Estimates, from a fitted model

Columns: ML-estimated Debye temperature [K]; ML-estimated enthalpy of formation [eV per atom]
Cu3.5Pt0.5 is 321 -0.07
Hf0.05Er0.95 is 185 -0.07
Co2Cr0.71Ti0.29Al is 499 -0.33
GdMg4Ga10 is 301 -0.27
Mn2C is 530 -0.11
NiH2 is 589 0.01
Ca2.97Sr0.03Ir4Ge4 is 235 -0.70
LaPtTi5 is 267 -0.36
Li13Al4 is 400 -0.11
Pr5Sn2Al is 205 -0.68
Fe0.9Al0.1 is 433 -0.07
HoPdSi is 296 -1.1
Ta0.06Nb2.94Si is 338 -0.37
Li3Zn2Bi0.05Sb0.95O6 is 507 -2.0
GaSb0.29As0.71 is 316 -0.34
B5H8Se2 is 232 -0.12
HfAl4V2 is 511 -0.34
CMn2P2Y is 446 -0.76
Tl2AgPS4 is 159 -0.39
trigonal Ca4Mn2ZnO9 (P321) is 520 -2.7
Sc2Nb is 296 -0.05
Al6HgSb15 is 217 -0.14
InCo3C is 426 0.01
Y2IrO5 is 398 -2.8
SmAgP is 287 -1.0
LaGa2Co3 is 370 -0.39
PrTiBi is 196 -0.72
Ni0.68Cu0.32 is 423 -0.02
LaHgRh is 176 -0.64
YOs2Pt2 is 248 -0.42
GdPdP2 is 308 -1.1
tetragonal B2ClIr5Mg2 (P4/mbm) is 311 -0.53